ML-r²SCAN with HSE06's shift predicts that melt-quenched amorphous TiAlON (33.4 at.% Ti, 4.6 at.% Al, 39.1 at.% O and 23 at.% N) (remark: a learned potential made the glass; this method failed a lab check) has a predicted E_Tauc of 3.09 eV.